Estimates, from a fitted model

For each compound: ML-estimated band gap energy [eV]; ML-estimated Debye temperature θ_D [K]
Ga1.23Cu0.77Se2.2 = 1.60 260
AuHfO2 = 3.08 275
RbNb1.2Sb0.8PSe10 = 1.44 157
RbYI4O12 = 4.22 223
TlTeI = 1.45 109
NiZr2S4 = 0.58 343
Zr2O3 = 0.60 541
Bi4CdTe7 = 0.26 154
Ge0.9Sn0.1S = 1.51 259
LaC3N5 = 4.41 377
Pd2SBr2 = 1.42 154
Ga0.8In0.2S = 2.37 240
Cu2ZnSn0.22Si0.78S4 = 2.49 345
Zn3PN = 1.11 397
RbLaTe3O8 = 3.59 236
Cs0.24Rb2.76Sb2Br9 = 2.47 134